All results below come from a machine-learned surrogate that estimates what the named method would give; none is a calculation or measurement. Some random noise has been added.

In estimated r2SCAN, the segregation energy (dopant energy at the best interface site minus that inside the semiconductor) associated with an interstitial vanadium atom at an interface site in the PtGa2/Ge(111) stack (remark: an idealized interface) is -3.2 eV.
When an interstitial O atom at an interface site in the amorphous Ta0.7Ga0.3O2.2/Si(001) stack (remark: an idealized interface; a learned potential made the glass) is treated with estimated r2SCAN, the dopant segregation energy (best interface site relative to the semiconductor interior, negative if the interface is preferred) is about -0.24 eV.
[estimated r2SCAN] The segregation energy (negative when the best interface site is more stable than a site inside the semiconductor) for one As atom in place of a host Si atom at the boundary between Si(001) and a film of TaC (rock salt) (remark: an idealized interface) is about -1.20 eV.
Note that the estimated r2SCAN segregation energy per atom (most stable interface position minus a position inside the semiconductor) for the W/Si(111) heterointerface hosting a single Nb interstitial (remark: an idealized interface) is about -2.0 eV.
Estimated r2SCAN | C on the Si sublattice at the interface of SiGe(001) with an overlayer of YGa6 (remark: an idealized interface) | solute segregation energy (energy with the dopant at its preferred interface site less that with it in the semiconductor) | -0.25 eV
Property: interface segregation energy (lowest-energy interface site minus semiconductor bulk site); system: an interface between amorphous Tm0.9Zn0.1O1.45 and Ge(001) containing As on the Ge sublattice (remark: an idealized interface; a learned potential made the glass); estimated r2SCAN value: -0.8 eV.
Modelling B at a site normally held by Ge at the buried interface of TiGe2-covered Ge(111) (remark: an idealized interface) with estimated r2SCAN, one finds that the dopant segregation energy (positive if the dopant prefers the semiconductor interior to every interface site) is about -0.8 eV.
The estimated r2SCAN bulk-to-interface segregation energy for a single Au interstitial sitting between the PtGe2 film and the Si(001) surface (remark: an idealized interface) is -2.1 eV.
Result for Sb (arsenic type) on Si(111) with In on a host lattice site at the interface (remark: an idealized interface), estimated r2SCAN level, segregation energy: -1.39 eV.
Q: What is the estimated r2SCAN segregation energy (final minus initial energy as the dopant leaves the semiconductor interior for the best interface site) for an extra Ti atom between lattice sites at the interface between Li and Si(001) (remark: an idealized interface)? A: -0.7 eV.
The value we adopt for the estimated r2SCAN energy of segregation (dopant at the optimal interface site minus dopant in the semiconductor) of the C_Si substitutional defect where amorphous Y0.9Hf0.1O1.55 meets SiGe3(001) (remark: an idealized interface; a learned potential made the glass) is -1.06 eV.
Note on As on the Si sublattice at the plane of contact between amorphous Sc0.6La0.4O1.5 and Si(001) (remark: an idealized interface; a learned potential made the glass): energy of segregation (dopant at the optimal interface site minus dopant in the semiconductor) with estimated r2SCAN is about -0.6 eV.
When one B atom in place of a host Si atom at the buried interface of amorphous La0.8Si0.2O1.6-covered Si(001) (remark: an idealized interface; a learned potential made the glass) is treated with estimated r2SCAN, the best-site segregation energy is -1.0 eV.
The estimated r2SCAN functional places the bulk-to-interface transfer energy (dopant energy at the best interface site minus that in the semiconductor) for an interface between WGe2 and Si(111) containing an interstitial Fe atom (remark: an idealized interface) at about -2.11 eV.
Result for C at a site normally held by Si at the interface of Si(001) with an overlayer of CaBi2 (relaxed from COD 7226121) (remark: an idealized interface), estimated r2SCAN level, interfacial segregation energy: about -0.85 eV.
The interface segregation energy (lowest-energy interface site minus semiconductor bulk site) obtained with estimated r2SCAN for one C atom in an interstitial position at the Si(001) face beneath a layer of amorphous Sc0.9Al0.1O1.5 (remark: an idealized interface; a learned potential made the glass) is -1.33 eV.
Going by estimated r2SCAN, the segregation energy (negative when the best interface site is more stable than a site inside the semiconductor) for Ge at a site normally held by Si at the boundary between Si(111) and a film of Al (remark: an idealized interface) should be about 0.20 eV.
For the Sn-on-Si substitution at the interface of Gd on SiGe(110) (remark: an idealized interface), estimated r2SCAN gives the segregation energy (best interface site versus semiconductor bulk, negative values favour pile-up) as about -0.6 eV.
